# Properties predicted by machine learning for materials that may not exist

Within ML-r2SCAN+rVV10 with HSE06 band edges, YPtSb(110) (F-43m) with a SnWO4(010) (Pnna) overlayer is found to have a valence band offset of SnWO4 with respect to YPtSb of -1.8 eV.
Within ML-r2SCAN meta-GGA, a film of Tc3Mo on a-Al2O3 (remark: a learned potential made the glass; this method failed a lab check) is found to have a WF_eff of 4.1 eV.
Ge on O's site in KNa2P3O9 [P-1] (in the growth that favours it most) was studied in ML-r2SCAN with HSE06 band edges (remark: further charges may be stable), where its defect formation energy with EF halfway between the VBM and CBM equals 3.1 eV.
TaHfAlO6 [Fmm2] was studied in ML-r2SCAN meta-GGA, where its mh* equals 2.1 m₀.